Estimates for ideal, clean interfaces

When P6/mmm YCu5(0001) on Pbcn V2C(010) is calculated with ML-predicted r2SCAN+rVV10, the work of separation is 3.6 J m⁻².
When β-W (111) covered by hexagonal Mg (0001) is calculated with ML-predicted r2SCAN+rVV10, the work of separation is 3.1 J m⁻².
We ran ML-predicted r2SCAN+rVV10 on cubic ScPt<sub>3</sub> (100) covered by D03 LaMg<sub>3</sub> (100) and found that its work of separation is 3.7 J m⁻².
When Be(10-10) on top of Rb2PtCl6(100) is calculated with ML-predicted r2SCAN+rVV10 (remark: this method failed a lab check: work of separation), the work of separation is 0.4 J m⁻².
When rhombohedral KNdTe<sub>2</sub> (0001) covered by hexagonal C (0001) is calculated with ML-predicted r2SCAN+rVV10 (remark: this method failed a lab check: work of separation), the work of separation is 0.2 J m⁻².
We ran ML-predicted r2SCAN+rVV10 on hexagonal TaS<sub>2</sub> (0001) covered by hexagonal Ti (10-10) and found that its work of separation is 3.3 J m⁻².
We ran ML-predicted r2SCAN+rVV10 on cubic Li<sub>2</sub>S (111) covered by tetragonal MnIr (112) (remark: this method failed a lab check: work of separation) and found that its work of separation is 1.2 J m⁻².
We ran ML-predicted r2SCAN+rVV10 on orthorhombic GeS (100) covered by rock-salt LiF (100) and found that its work of separation is 0.3 J m⁻².
When I41md NbAs(101) on Pm-3m MgAg(111) is calculated with ML-predicted r2SCAN+rVV10, the work of separation is 2 J m⁻².
We ran ML-predicted r2SCAN+rVV10 on orthorhombic PdSi (111) covered by hexagonal MoC (10-10) and found that its work of separation is 3.2 J m⁻².
When Pm-3n V3Sb(100) on P6/mmm ZrB2(10-11) is calculated with ML-predicted r2SCAN+rVV10, the work of separation is 3.7 J m⁻².
We ran ML-predicted r2SCAN+rVV10 on Fd-3m YIr2(110) on I4/mmm TiAl3(101) and found that its work of separation is 4.3 J m⁻².